# Machine-learning estimates for known or invented materials

Q: What does ML-r²SCAN on a learned potential's paths give for Scᵢ migration in SmMgSc (space group P6̄2m) (path: the easiest)?
A: The migration barrier is 0.35 eV.